Estimated by a model fitted to DFT

Pt3Sn(111) on OsO2(101) by ML-estimated r²SCAN+rVV10 (remark: this method has passed no lab check, and failed one on pairs that react) -> work of separation 1.93 J/m²